Surrogate-model predictions

## Hf0.5Zr0.5O2 in hafnia's polar orthorhombic form, with Hf and Zr in alternate (001) planes, La on Zr's site next to Mg on Zr's site
estimated HSE06 results
binding energy (positive if they attract) (Fermi level at the conduction band's bottom): -0.16 eV

## 4H-SiC, S in place of one C atom next to a Ti atom occupying a C site
ML-predicted HSE06 results
pair binding energy (S_C(+1) + Ti_C(0) → S_C–Ti_C(+1)): 0.54 eV

## wurtzite GaN, nearest-neighbour pair of the Se_N substitutional defect and the Al_Ga substitutional defect
ML-estimated HSE06 results
binding energy (positive if they attract) (Al_Ga(0) + Se_N(+1) → Al_Ga–Se_N(+1)): -0.09 eV

## α-quartz SiO2 (P3221), C at a site normally held by O and the Re_Si substitutional defect on neighbouring sites
surrogate HSE06 results
binding energy (positive if they attract) (between neutral defects): 3.24 eV

## Ge, interstitial H atom neighboring an interstitial vanadium atom
ML-estimated HSE06 results
association energy for (H(i)-vanadium(i)) (q = +1) from H(i) (q = -1) + vanadium(i) (q = +2) (> 0 is attractive): 1.72 eV

## baddeleyite-type HfO2, Hf on the O sublattice and W at a site normally held by Hf side by side
ML-predicted HSE06 results
binding energy, neutral complex from neutral partners: 2.19 eV

## cubic GaP, 1NN complex of an extra Be atom between lattice sites with an extra O atom between lattice sites
surrogate HSE06 results
binding energy (positive if they attract) (Be_i(0) + O_i(0) → Be_i–O_i(0)): 0.52 eV

## silicon-I, vanadium interstitial defect paired with an O interstitial defect
ML-HSE06 results
binding energy Eb (O_{i}⁰ + vanadium_{i}⁺ → (O_{i}–vanadium_{i})⁺, energy released on pairing): 0.79 eV

## c-BN, P on B's site next to Ti on B's site
surrogate HSE06 results
fixed-charge binding energy for P_B(0) + Ti_B(0) → P_B–Ti_B(0): 1.28 eV

## zinc-blende InP, Ca_In-H_i complex
ML-estimated HSE06 results
binding energy of the pair in charge state 0: 0.75 eV

## wurtzite ZnO, Br-on-O substitution next to one H atom in an interstitial position
surrogate HSE06 results
binding energy in the neutral charge state: -0.5 eV

## zinc-blende GaAs (F-43m), single In atom replacing Ga paired with the Sr-on-Ga substitution at nearest-neighbour distance
surrogate HSE06 results
neutral binding energy: 0.02 eV

## zinc-blende AlAs (F-43m), F_As-Ni_i pair
surrogate HSE06 results
E_B (neutral): 0.82 eV

## cuprite Cu2O, complex of an extra Fe atom between lattice sites and Cl at a site normally held by O at nearest-neighbour separation
ML-predicted HSE06 results
binding energy (positive if they attract) (Cl_O(+1) + Fe_i(+1) → Cl_O–Fe_i(+2)): -0.53 eV

## β-Ga2O3, single Fe interstitial as a nearest neighbour of H at an interstitial site
ML-estimated HSE06 results
stabilization energy of the pair in Fe_i(+1) + H_i(+1) → Fe_i–H_i(+2): -0.33 eV

## hexagonal La2O3, complex of C on the La sublattice and a single N atom replacing O at nearest-neighbour separation
ML-predicted HSE06 results
reaction energy gain for C_La(-3) + N_O(-1) → C_La–N_O(-4): 0.46 eV